Q: What does ML-r2SCAN+U give for triclinic MnFe2GaO6 (P-1, #2)?
A: The vibrational free energy (600 K) is -31 meV/atom.

Q: What does ML-r2SCAN+U give for monoclinic La2NiTaO6 (P21/c, #14)?
A: The zero point energy is 54.0 meV/atom.